# Output of a DFT surrogate (not calculations)

CeRhSc (Pnma) by ML-r2SCAN → shear modulus 20.6 GPa